Neural-network predictions.

According to ML-DD-RSH-CAM, a missing hydrogen atom in Si8H12Cl2O4 (P21/c, monoclinic) (remark: further charges may be stable) has a (0/-) thermodynamic transition level above the valence band edge of 4.78 eV.

At the ML-r²SCAN with HSE06 band edges level, bismuth-site silicon in ScNiBi (F-43m, cubic) (remark: further charges may be stable) shows a (0/-) thermodynamic transition level above the valence band edge of 0.00 eV.

According to ML-HSE06, oxygen-site nitrogen in strontium pyrovanadate (P21/c, monoclinic) (remark: further charges may be stable) has a (0/-) thermodynamic transition level above the valence band edge of 2.42 eV.

At the ML-r²SCAN with HSE06 band edges level, antisite nitrogen on the germanium sublattice in germanium nitride (Fd-3m, cubic) (remark: further charges may be stable) shows a (0/-) thermodynamic transition level above the valence band edge of 2.18 eV.

At the ML-r²SCAN with HSE06 band edges level, a missing phosphorus atom in BeSiAsP (I212121, orthorhombic) (remark: further charges may be stable) shows a (0/-) thermodynamic transition level above the valence band edge of 1.43 eV.

At the ML-HSE06 level, tungsten-site europium in tungsten disulfide (P63/mmc, hexagonal) (remark: further charges may be stable) shows a (0/-) thermodynamic transition level above the valence band edge of 0.36 eV.

At the ML-r²SCAN+rVV10 with HSE06 band edges level, S vacancy in Si2Se3S (Cm) (remark: further charges may be stable) shows a (0/-) thermodynamic transition level above the valence band edge of 2.81 eV.

According to ML-DD-RSH-CAM, calcium-site lithium in calcium pyrophosphate (C2/c, monoclinic) (remark: further charges may be stable) has a (0/-) thermodynamic transition level above the valence band edge of 2.69 eV.

According to ML-HSE06, a missing phosphorus atom in Sr3Al2P4 (C2/c, monoclinic) (remark: further charges may be stable) has a (0/-) thermodynamic transition level above the valence band edge of 1.76 eV.

At the ML-HSE06 level, N on Se's site in AgCu2PSe4 (I-42m) (remark: further charges may be stable) shows a (0/-) thermodynamic transition level above the valence band edge of 0.06 eV.

According to ML-r²SCAN+rVV10 with HSE06 band edges, indium-site magnesium in InB2As3 (Cc, monoclinic) (remark: further charges may be stable) has a (0/-) thermodynamic transition level above the valence band edge of 0.02 eV.

According to ML-HSE06, sulfur-site phosphorus in Ag3NbS4 (P-43m, cubic) (remark: further charges may be stable) has a (0/-) thermodynamic transition level above the valence band edge of 0.95 eV.

At the ML-DD-RSH-CAM level, a native strontium interstitial in Sr2HCl2F (C2/c, monoclinic) (remark: further charges may be stable) shows a (0/-) thermodynamic transition level above the valence band edge of 6.50 eV.

According to ML-HSE06, oxygen-site nitrogen in Sr3Sc2O6 (I4/mmm, tetragonal) (remark: further charges may be stable) has a (0/-) thermodynamic transition level above the valence band edge of 1.67 eV.

At the ML-DD-RSH-CAM level, F vacancy in RbBa2Zr2N4F (I4/mmm) (remark: further charges may be stable) shows a (0/-) thermodynamic transition level above the valence band edge of 2.73 eV.

At the ML-r²SCAN+rVV10 with HSE06 band edges level, Ca vacancy in CaGe2N2 (P42mc) (remark: further charges may be stable) shows a (0/-) thermodynamic transition level above the valence band edge of 0.05 eV.

At the ML-r²SCAN with HSE06 band edges level, a missing selenium atom in Cu2GaAlSe2Te2 (C2, monoclinic) (remark: further charges may be stable) shows a (0/-) thermodynamic transition level above the valence band edge of 1.00 eV.

According to ML-HSE06, a missing bromine atom in Ba3Sr2H5Br3O5F2 (P-1, triclinic) (remark: further charges may be stable) has a (0/-) thermodynamic transition level above the valence band edge of 5.51 eV.

According to ML-r²SCAN+rVV10 with HSE06 band edges, Li on Cd's site in MgCd4Te5 (I-4m2) (remark: further charges may be stable) has a (0/-) thermodynamic transition level above the valence band edge of 0.08 eV.

At the ML-r²SCAN with HSE06 band edges level, calcium-site lithium in CaTlF5 (C2/c, monoclinic) (remark: further charges may be stable) shows a (0/-) thermodynamic transition level above the valence band edge of 2.28 eV.

According to ML-r²SCAN with HSE06 band edges, a missing sulfur atom in copper niobium sulfide (P-43m, cubic) (remark: further charges may be stable) has a (0/-) thermodynamic transition level above the valence band edge of 2.46 eV.

According to ML-r²SCAN+rVV10 with HSE06 band edges, selenium-site nitrogen in Ge4Se9 (Pca21, orthorhombic) (remark: further charges may be stable) has a (0/-) thermodynamic transition level above the valence band edge of 1.03 eV.

According to ML-r²SCAN with HSE06 band edges, a native oxygen interstitial in SrZn(CO3)2 (R-3, rhombohedral) (remark: further charges may be stable) has a (0/-) thermodynamic transition level above the valence band edge of 2.36 eV.

At the ML-r²SCAN with HSE06 band edges level, Co on Ta's site in Sr2TaN3 (C2/c) (remark: further charges may be stable) shows a (0/-) thermodynamic transition level above the valence band edge of 1.65 eV.